## CuAl2-structured W₂B(101) covered by Ir(111)
ML-r2SCAN+rVV10 results
remark: this method failed a lab check
work of separation: 5.57 J/m²

## Pb(111) on NiSi2(110) (fluorite structure)
ML-r2SCAN+rVV10 results
remark: this method failed a lab check
work of separation: 1.15 J/m²

## Co(0001) on Sr-ended SrHfO3(010) (orthorhombic perovskite structure)
ML-r2SCAN+rVV10 with HSE06 band edges results
electron barrier: 2.30 eV

## La2NTe (P4/nmm), (103) surface
ML-DFT (r2SCAN) results
work function: 2.54 eV

## triclinic Gd₂Te₄O₁₅ (P1̄)
ML-DFT (r2SCAN) results
shear modulus: 63 GPa

## rhombohedral Ru₄As₃Si (R3̄m)
ML-DFT (r2SCAN) results
formation energy: -0.29 eV/atom

## trigonal ReBa₃Ge₂S₄O (P3̄)
ML-r2SCAN+rVV10 results
estimated band gap: 0.61 eV

## tetragonal MgLiFrS₂ (I4̄m2)
ML-r2SCAN+rVV10 results
hole mass: 1.90 m_e

## monoclinic Mg₄KSb₃ (C2)
ML-r2SCAN+rVV10 results
hole mass: 0.65 m_e

## BaPbZn2F8 (I-4)
ML-DFT (r2SCAN) results
hole mass: 4.9 m_e

## trigonal Ga₆HgZr₆C₉Sb₂ (P3̄m1)
ML-r2SCAN+rVV10 results
estimated band gap: 0.00 eV

## melt-quenched amorphous Ge₅₅As₂₆Se₁₉
ML-r2SCAN+rVV10 results
remark: a learned potential made the glass
Young's modulus: 48.9 GPa

## amorphous SiO2/HfO2 with an oxide layer of Ta, at 10.9×10¹⁴ cations/cm²
ML-DFT (r2SCAN) results
remark: a learned potential made the glass; this method failed a lab check; the HfO2 is largely crystalline
threshold shift: -0.220 V

## melt-quenched amorphous Hf₀.₇Zr₀.₁₈Al₀.₁₂O₁.₅₀₉N₀.₂₈₇
ML-r2SCAN+rVV10 results
remark: a learned potential made the glass
Young's modulus: 155 GPa

## Ca2CuO2Br2 (I4/mmm)
ML-r2SCAN+U and HSE06 results
static dielectric constant: 10.7

## monoclinic ordered Rb₀.₅Cs₁.₅CdPb (Pm)
ML-DFT (r2SCAN) results
mean electron effective mass: 0.67 m_e

## junction between In₀.₃₁₂₅Al₀.₆₈₇₅N and In₀.₃₁₂₅Al₀.₁₈₇₅Ga₀.₅N (substrate: GaN(0001))
ML-HSE06+SOC results
remark: this method failed a lab check
electron barrier from the first layer into the second: -0.42 eV

## I4/mmm NbPd3(001) on Ima2 Ca2Ga2O5(010)
ML-r2SCAN+rVV10 with HSE06 band edges results
remark: this method failed a lab check
electron barrier: 0.63 eV

## tetragonal Sn₂Rh₃Mn₂ (P4̄m2)
ML-DFT (r2SCAN) results
bulk modulus: 157 GPa

## HfSe₃(001) grown on SnTe₂(110) (P4₂/mnm)
ML-r2SCAN+rVV10 with HSE06 band edges results
valence offset (film less substrate): -0.39 eV

## orthorhombic BaO₃ (Aea2)
ML-DFT (r2SCAN) results
mean lattice thermal conductivity with one isotope of each element at 300 K by the Boltzmann equation in r2SCAN: 1.87 W/(m K)

## melt-quenched amorphous 27.7Al₂O₃·41.9SiO₂·23GeO₂·7.4Y₂O₃
ML-DFT (r2SCAN) results
remark: a learned potential made the glass
static dielectric constant: 7.49

## trigonal Pt₈SrPb₇Te₈O₄₈ (P312)
ML-r2SCANh results
formation energy: -1.07 eV/atom

## monoclinic GaSr₂SiP (P2₁/m), P-site C (C_P)
ML-hybrid DFT (HSE06) results
remark: further charges may be stable
transition level above valence band (0/-1): 0.24 eV